Estimates, from a fitted model

For each compound: ML-estimated linear thermal expansion coefficient [ppm/K]; ML-estimated average atomic volume [Å³ per atom]; ML-estimated Debye temperature [K]; ML-estimated enthalpy of formation [eV/atom]
Ce0.15Hf0.85O2: 6.3 11.96 438 -3.80
Al3Sn4: 13.8 25.0 257 -0.02
Si2 Sn1 Zr3: 9.3 19.06 432 -0.92
Tc2W2O13: 15.5 13.82 290 -1.72
FeAg3: 18.3 16.09 234 0.17
Ga2 Pd1: 13.4 16.74 247 -0.51
Eu4Si5C12N26: 8.7 14.50 367 -0.51
C1 Cu2 In1 [P63/mmc]: 13.4 13.49 289 0.33